Estimates for ideal, clean interfaces

formula  theory  work per unit area to separate the interface into two free surfaces [J/m2]
P6_3/m Ti3Se4(10-10)/Fm-3m triiron aluminide (111) stack  ML-estimated r²SCAN+rVV10  1.88